Neural-network predictions for known or invented materials:

crystal & symmetry & theory & remark & result \\
\hline
triclinic GaPu$_{3}$Y$_{3}$La & #2 & ML-r²SCAN & - & plasma frequency 1.4 eV \\
rhombohedral Ta$_{4}$Li$_{2}$O$_{11}$ & #167 & ML-r²SCAN & without LO-TO splitting & top optical phonon 922 cm⁻¹ \\
arsenic-antimony-sulfur glass (11 at.% As, 9 at.% Sb and 80 at.% S) & - & an ML model of a learned potential & - & density 2.7 g/cm³ \\
Re(0001) on Y2SiO5(001) (X2 oxyorthosilicate structure) & - & ML-r²SCAN+rVV10 & this method failed a lab check & work of separation 1.2 J/m² \\
Hf5Ti2N8 & Immm & ML-r²SCAN & - & estimated band gap 0.0 eV \\
amorphous SiO$_{2}$/HfO$_{2}$ gate stack with 10.9×10¹⁴ cations/cm² in its 50% Sr–50% Zr oxide dipole layer & - & ML-r²SCAN & a learned potential made the glass; this method failed a lab check; the HfO2 is largely crystalline & threshold shift -0.69 V \\
rhombohedral CeSi$_{3}$H$_{2}$Cl$_{14}$ & #160 & ML-r²SCAN+rVV10 & - & hole mass 9 m_e \\
two-layer TcO$_{3}$F slab & - & ML-r²SCAN+rVV10 & this method failed a lab check & work of separation 0.28 J/m² \\